Surrogate-model predictions

- beta-Ga2O3 (C2/m), B on Ga's site next to Y on Ga's site: surrogate HSE06 binding energy for B<sub>Ga</sub><sup>0</sup> + Y<sub>Ga</sub><sup>0</sup> ⇌ (B<sub>Ga</sub>-Y<sub>Ga</sub>)<sup>0</sup> (> 0 is attractive) 0.37 eV